A fitted model's guesses for real and hypothetical materials (not calculations)

Within ML-DFT-r2SCAN, NaTe4As4 (P-3m1) is found to have a shear modulus of elasticity of 12.1 GPa.

Sr4BiSbO (I4mm) was studied in ML-DFT-HSE06, where its estimated band gap equals 1.52 eV.

a-(Nb2O5)0.562(SiO2)0.312(GeO2)0.125 was studied in ML-r2SCAN+rVV10 (remark: a learned potential made the glass), where its formation energy equals -2.77 eV atom⁻¹.

Within ML-DFT-HSE06, Rb4FeCrO8 (P2_1/m) is found to have an εs of 7.2.